Neural-network predictions

[ML-DFT (r2SCAN)] Mg2Zr3Ca in P4/mmm: ratio of bulk modulus to shear modulus = 1.83